Throughout this document, values are a machine-learned model's estimates of what the named functional would produce, not calculations or measurements. Some random noise has been added.

The estimated r²SCAN functional places the bulk-to-interface segregation energy for the Mo3Ga/Si(001) interface with the H_i defect (remark: an idealized interface) at about -1.4 eV.
The estimated r²SCAN value of the solute segregation energy (energy with the dopant at its preferred interface site less that with it in the semiconductor) for the O_i defect at the NbH2/Si(110) interface (remark: an idealized interface) is about -0.19 eV.
For Zn substituting for Ge at the Ge(001) face beneath a layer of HfSi2 (remark: an idealized interface), the estimated r²SCAN segregation energy is -0.6 eV.
With estimated r²SCAN, the energy of segregation (dopant at the optimal interface site minus dopant in the semiconductor) for the F_i defect at the junction of LaGe (relaxed from COD 7222537) and Si(110) (remark: an idealized interface) is -2.7 eV.
In the case of one Ta atom in an interstitial position at the buried interface of Li-covered Ge(111) (remark: an idealized interface), the interface segregation energy from estimated r²SCAN is -2.1 eV.
Question: For the Pt interstitial at the buried interface of a-TaYO4-covered Si(001) (remark: an idealized interface; a learned potential made the glass), what is the segregation energy per atom (most stable interface position minus a position inside the semiconductor) in estimated r²SCAN? Answer: about -0.56 eV.
For a substitutional Mg atom at the plane of contact between NbGe2 and Si(110) (remark: an idealized interface), estimated r²SCAN gives the segregation energy (dopant energy at the best interface site minus that inside the semiconductor) as about -2.79 eV.
Our estimated r²SCAN estimate of the interface segregation energy (lowest-energy interface site minus semiconductor bulk site) for Ga occupying one Ge site at the interface between Ru and Ge(001) (remark: an idealized interface) is about -1.01 eV.
For reference, the estimated r²SCAN segregation energy per dopant atom for a single Al interstitial at the Pt/Ge(001) interface (remark: an idealized interface) is about -3.06 eV.
Estimated r²SCAN | an interstitial Fe atom at the CoSi2/SiGe(110) interface (remark: an idealized interface) | dopant segregation energy (best interface site relative to the semiconductor interior, negative if the interface is preferred) | -2.66 eV
This section concerns N on a host lattice site at the interface that Si(001) forms with ZrCr2 (remark: an idealized interface), whose best-site segregation energy (interface minus semiconductor interior) in estimated r²SCAN is about -3.1 eV.
In estimated r²SCAN, the interfacial dopant segregation energy associated with a single Cr interstitial in the interfacial region of PdCu3/Si(110) (remark: an idealized interface) is -1.9 eV.
For the minimum segregation energy (interface minus semiconductor interior, at the most favourable site) of an interface between IrSn and Ge(001) containing In at a site normally held by Ge (remark: an idealized interface), estimated r²SCAN yields -1.3 eV.
